Surrogate-model predictions

C in Fd-3m, N on C's site next to interstitial Li by estimated HSE06 -> equilibrium binding energy at mid-gap 0.92 eV
HfZrO4 in Pc, nearest-neighbor pair of a W_Hf substitution and Lu substituting for Zr, an ordered alloy by ML-predicted HSE06 -> complex binding energy, Lu_Zr(-1) + W_Hf(+1) → Lu_Zr–W_Hf(0) 0.32 eV
wurtzite BeO, 1NN complex of the Cr_i defect with substitutional C on the Be site by surrogate HSE06 (remark: shallow levels aren't counted) -> 0/-1 level relative to the VBM 6.35 eV
wurtzite GaN, 1NN complex of P on the N sublattice with Ta on the Ga sublattice by surrogate HSE06 -> binding energy of the complex formed via P_N(0) + Ta_Ga(0) → P_N–Ta_Ga(0) 0.33 eV
zinc-blende GaAs in F-43m, La_Ga-Cr_i pair by ML-predicted HSE06 -> E_B (neutral) 0.23 eV
rock-salt MgO, Ge at a Mg site beside Ca at a Mg site by estimated HSE06 -> fixed-charge binding energy for Ca_Mg(0) + Ge_Mg(-2) → Ca_Mg–Ge_Mg(-2) 0.25 eV
zinc-blende CdTe in F-43m, B on Cd's site next to I on Te's site by ML-estimated HSE06 (remark: shallow levels aren't counted) -> +2/0 transition level relative to the CBM (downward) 0.15 eV
zinc-blende InP, nearest-neighbor pair of a Ga_P substitution and As on the In site by ML-predicted HSE06 -> binding energy for As_In(+1) + Ga_P(0) → As_In–Ga_P(+1) 1.45 eV
diamond cubic Si, Pt_Si-Si_i complex by surrogate HSE06 (remark: shallow levels aren't counted) -> ε(+2/+1) above the valence band maximum 0.23 eV
litharge-type SnO, Be_i-C_i complex by estimated HSE06 -> binding energy for all-neutral constituents 0.86 eV
crystalline InGaZnO4, with Ga and Zn ordered in rows, Re on Zn's site next to a vacancy of Zn by ML-predicted HSE06 -> binding energy (Fermi level at the conduction band's bottom) 1.49 eV
Ag, Cu on Ag moving with a neighbouring V_Ag, fcc by ML-predicted r2SCAN -> kinetic barrier to long-range diffusion 0.62 eV
beta-Si3N4 in P63/m, Ti on the Si site next to an extra, interstitial Cr atom by ML-HSE06 -> defect-pair binding energy for Ti_Si(0) + Cr_i(0) → Ti_Si–Cr_i(0) 1.48 eV
Ge-I, nearest-neighbour pair of interstitial F and Ru at a site normally held by Ge by estimated HSE06 (remark: shallow levels aren't counted) -> (0/-1) level measured from the valence band maximum 0.69 eV
wurtzite ZnO in P63mc, first-neighbour pair formed by Si on the Zn sublattice and one Sb atom in place of a host Zn atom by surrogate HSE06 (remark: shallow levels aren't counted) -> +2/+1 charge-state transition energy above the VBM 2.28 eV
4H-SiC in P63mc, Cl_C-S_C complex by ML-HSE06 (remark: shallow levels aren't counted) -> transition level above valence band (+5/+4) 1.02 eV
wurtzite AlN in P63mc, Si_Al substitution beside a Br_N substitution by surrogate HSE06 -> binding energy of the complex formed via Br_N(+2) + Si_Al(+1) → Br_N–Si_Al(+3) -1.3 eV
cubic BAs in F-43m, S occupying one As site and the Fe_B substitutional defect on neighbouring sites by ML-HSE06 -> binding energy (positive if they attract) (between neutral defects) 3.17 eV
bixbyite In2O3 in Ia-3, complex of Si in place of one O atom and substitutional Te on the O sublattice by ML-estimated HSE06 -> reaction energy gain for Si_O(+4) + Te_O(0) → Si_O–Te_O(+4) 0.86 eV
Y3Al5O12 in Ia-3d, interstitial S diffusion, garnet, charge 0 by estimated r2SCAN -> migration energy 0.86 eV
anatase TiO2, vacancy-mediated Y_Ti (V_Ti partner), q = -5 by ML-predicted HSE06 -> hopping barrier for long-range diffusion 2.28 eV
BN in F-43m, Au on interstitial sites with charge -1, zinc-blende by ML-HSE06 -> hopping barrier for long-range diffusion 1.45 eV
bulk 2H-MoS2, P_S-O_i pair by ML-HSE06 (remark: shallow levels aren't counted) -> location of ε(0/-1) above the valence band edge 0.19 eV
SiGe, ordered as zinc blende (the real alloy is random), Mg on Si's site next to S on Ge's site by ML-predicted HSE06 -> fixed-charge binding energy for Mg_Si(-2) + S_Ge(+2) → Mg_Si–S_Ge(0) 2.29 eV